Estimates from a network trained on simulations for materials that may not exist (not simulated directly)

With ML-r2SCAN meta-GGA, we obtain for a-HfSiO4 covered by Be3Sc (remark: a learned potential made the glass; this method failed a lab check) an effective work function of 3.7 eV. With ML-r2SCAN meta-GGA, we obtain for a-HfSiO4 covered by Ir3Zr, interfacial oxygen 2 nm⁻² (remark: a learned potential made the glass; this method failed a lab check) an effective work function of 4.8 eV.